Neural-network predictions for real and hypothetical materials:

When CsNiPdF5 [P42/mnm] is calculated with ML-r2SCAN+U+rVV10, the bulk modulus is 62 GPa.
When interstitial Mn in CaMnBeP2 [P-3m1] is calculated with ML-r2SCAN+rVV10 with HSE06 band edges (remark: further charges may be stable), the transition level above valence band (0/-1) is 1.22 eV.
When TaC(110) with a Bi(0001) overlayer is calculated with ML-r2SCAN+rVV10 (remark: this method failed a lab check), the work of separation is 1.56 J/m².
When the interface of AlxGa1−xSb (x = 0.3125) with In0.125Al0.875As0.25Sb0.75 on a (001) AlSb substrate is calculated with ML-HSE06+SOC (remark: this method failed a lab check), the electron barrier from the first layer into the second is 0.17 eV.
When BaCa2Sn4 [Immm] is calculated with ML-DFT (r2SCAN), the bulk modulus is 37.6 GPa.
When NaNi12Sb6 [P-31m] is calculated with ML-DFT (r2SCAN), the bulk modulus is 118 GPa.
When orthorhombic Si2N2O(110) with a cubic Ir(111) overlayer is calculated with ML-r2SCAN+rVV10 (remark: this method failed a lab check), the work of separation is 2.19 J/m².
When a Sn substitutional on Sb (SnSb) in BaSb2B2O7 [R32] is calculated with ML-r2SCAN with HSE06 band edges (remark: further charges may be stable), the transition level above valence band (0/-1) is 1.48 eV.